Surrogate-model predictions:

TlHg5Br11 (space group C2/m, no. 12); ML-r²SCAN+rVV10; hole mass 2.48 m_e
NaFeSnO4 (space group Pmc21, no. 26); ML-r²SCAN+U; hole mass 2.77 m_e
Sr6Mn5O15 (space group R32); ML-r²SCAN; hole mass 23.1 m_e
CsNaHg2F6 (space group Pmc21); ML-r²SCAN; hole mass 1.97 m_e
BaCo2F8 (space group I422, no. 97); ML-r²SCAN; hole mass 21.8 m_e
Pb2SnSe3 (space group Cmc21, no. 36); ML-r²SCAN+rVV10; hole mass 0.42 m_e
Fr2MnTe2 (space group Ibam, no. 72); ML-r²SCAN+rVV10; hole mass 5.0 m_e
MnSc2F8 (space group P21/c); ML-r²SCAN+U; hole mass 28.9 m_e
Sr16H28N2O16S2 (space group P-1, no. 2); ML-r²SCAN+rVV10; hole mass 13.6 m_e
NbSe2IBr (space group P-1, no. 2); ML-r²SCAN+rVV10; hole mass 2.42 m_e
RbBa2I5 (space group Immm, no. 71); ML-r²SCAN+rVV10; hole mass 1.91 m_e
Cs2AlF5 (space group P4/mmm); ML-r²SCAN; hole mass 6.1 m_e